| crystal | space group | case | theory | remark | result |
|---|---|---|---|---|---|
| VAs2O4 | P42/mbc, tetragonal | Vac_{As} center | ML-r2SCAN with HSE06 band edges | further charges may be stable | (+/0) charge transition level above the VBM 0.36 eV |
| RaTeO4 | I41/a, tetragonal | Ra_{i} center, Δμ at the growth limit of lowest defect ΔH_f | ML-r2SCAN with HSE06 band edges | further charges may be stable | formation energy ΔE_f with the Fermi level at the center of the bandgap 2.08 eV |
| amorphous Ga21Sb9S38Te32 | - | - | an ML model of a learned potential | - | mass density (ρ) 4.54 g cm⁻³ |
| Ba3SrTe2Se2 | Pbam, orthorhombic | - | ML-HSE06 | - | ion-clamped dielectric constant 5.09 |
| glassy Zr0.88Ta0.12O2.06 | - | - | ML-r2SCAN+rVV10 | a learned potential made the glass | formation energy E_f -3.58 eV per atom |
| Be12H12CdI2O6 (11-1) | P-1, triclinic | from the bulk band edges | ML-r2SCAN+rVV10 | - | VBM depth below vacuum 6.52 eV |
| BaWO4 | Pnma, orthorhombic | O/W site exchange, charge: 0 | ML-r²SCAN | - | formation energy of a pair of neighbouring anti-site defects 9.42 eV |
| YAlSe3 | P21/c, monoclinic | - | ML-HSE06 | - | ion-clamped dielectric constant 6.37 |
| Ba2Zr3O8 (20-1) | C2/m, monoclinic | from the bulk band edges | ML-r²SCAN | - | VBM depth below vacuum 5.20 eV |
| Na3GaSb2 | Ibam, orthorhombic | - | ML-HSE06 | - | predicted band-gap energy 0.76 eV |
| HfRuPtAl | P63/m | - | ML-r²SCAN | - | bulk resistivity at room temperature 21.3 uOhm cm |
| K4SrCa7Re4N16 | Pmn21, orthorhombic | - | ML-r²SCAN | - | predicted band-gap energy 2.78 eV |